Neural-network predictions (not first-principles results).

LiCl (100) (Fm3̄m)/CdO (100) (Fm3̄m) by ML-r²SCAN+rVV10 with HSE06 band edges → valence band offset (LiCl relative to CdO) -1.36 eV
Fm-3m Na2O(111) on P-4m2 InGaAs2(100) [zincblende (110)] by ML-r²SCAN+rVV10 with HSE06 band edges → valence band offset (Na₂O relative to InGaAs₂) -0.53 eV
I-42d AgInSe2(110) on P21 HfZrO4(001) [ferroelectric hafnia (100)] by ML-r²SCAN+rVV10 with HSE06 band edges → valence band offset (AgInSe₂ relative to HfZrO₄) 2.79 eV
AlAs (110) (F4̄3m)/GeTe (112̄0) (R3m) by ML-r²SCAN+rVV10 with HSE06 band edges → valence band offset (AlAs relative to GeTe) -0.92 eV
MgSe₂ (110) (Pa3̄)/CuGaSe₂ (101) (I4̄2d) by ML-r²SCAN+rVV10 with HSE06 band edges → valence band offset (MgSe₂ relative to CuGaSe₂) -0.70 eV
SiO₂ (100) (P4₁2₁2)/Ba₂CaWO₆ (112) (I4/m) by ML-r²SCAN+rVV10 with HSE06 band edges → valence band offset (SiO₂ relative to Ba₂CaWO₆) -1.28 eV
Bi₂Se₃ (0001) (R3̄m)/CdSe (110) (F4̄3m), coincidence cell 2 by ML-r²SCAN+rVV10 with HSE06 band edges → valence band offset (Bi₂Se₃ relative to CdSe) 0.12 eV
CeO₂ (110) (Fm3̄m)/BaTiO₃ (112̄0) (R3m) by ML-r²SCAN+rVV10 with HSE06 band edges → valence band offset (CeO₂ relative to BaTiO₃) -0.06 eV
MgBe₂N₂ (0001) (P3̄m1)/Sr₂NI (0001) (R3̄m), coincidence cell 2 by ML-r²SCAN+rVV10 with HSE06 band edges → valence band offset (MgBe₂N₂ relative to Sr₂NI) 0.94 eV
PbS (100) (Fm3̄m)/Gd₂Ti₂O₇ (100) (Fd3̄m) by ML-r²SCAN+rVV10 with HSE06 band edges (remark: 4f levels left out) → valence band offset (PbS relative to Gd₂Ti₂O₇) 2.89 eV
P4/nmm BaHI(001) on P63/m Ba4Ta2O9(0001), fit 2 by ML-r²SCAN+rVV10 with HSE06 band edges → valence band offset (BaHI relative to Ba₄Ta₂O₉) -1.67 eV
Fm-3m LiCl(100) on P4mm BaTiO3(110) by ML-r²SCAN+rVV10 with HSE06 band edges → valence band offset (LiCl relative to BaTiO₃) -0.32 eV
I-42d CuAlTe2(001) on P21/m HfSe3(001) by ML-r²SCAN+rVV10 with HSE06 band edges → valence band offset (CuAlTe₂ relative to HfSe₃) -0.35 eV
R-3m Sr2NBr(0001) on F-43m GaAs(111)B, fit 2 by ML-r²SCAN+rVV10 with HSE06 band edges → valence band offset (Sr₂NBr relative to GaAs) -0.75 eV
Pb₂O₃ (101̄) (P2₁/c)/BeO₂H₂ (001) (P2₁2₁2₁) by ML-r²SCAN+rVV10 with HSE06 band edges → valence band offset (Pb₂O₃ relative to BeO₂H₂) 1.69 eV
PbSe (100) (Fm3̄m)/SnSe (010) (Cmcm) by ML-r²SCAN+rVV10 with HSE06 band edges → valence band offset (PbSe relative to SnSe) -0.13 eV